Values estimated by a neural network for possibly hypothetical materials

Calculations on intermetallic CaMg$_3$Nb$_5$ (space group Cm) with ML-DFT (r2SCAN) yield an E$_{form}$ of 0.11 eV/atom.